ML estimates:

When amorphous SiO2/HfO2 with an oxide layer of 50% Mg and 50% Lu, at 10.9×10¹⁴ cations/cm² is calculated with ML-r²SCAN (remark: a learned potential made the glass; this method failed a lab check; the HfO2 is largely crystalline), the ΔVth is -0.283 V.
We ran ML-r²SCAN on Li2UO4 (space group P4122) and found that its mh* is 5.0 m_e.
When Zr₂Zn₃Sn (space group Fmmm, no. 69) is calculated with ML-r²SCAN, the shear modulus G is 71 GPa.
We ran ML-r2SCAN+rVV10 with HSE06 band edges on the Pt₃Sn(111)–SrF₂(110) interface and found that its n-type barrier height is 4.53 eV.